Estimated by a model fitted to DFT

When diffusing Br interstitials in the +3 charge state in BN (hexagonal) is calculated with ML-predicted r2SCAN, the activation energy for migration is 0.62 eV.

When S_F–V_F pair carrying total charge -2 in fluorite CaF2 is calculated with ML-predicted HSE06, the kinetic barrier to long-range diffusion is 3.45 eV.